Estimates for ideal, clean interfaces

estimated r²SCAN+rVV10 run on β′-TaRu(110) on top of cubic K2PtCl6(100) (remark: this method failed a lab check: work of separation) finished: interfacial work of separation = 1.02 J/m^2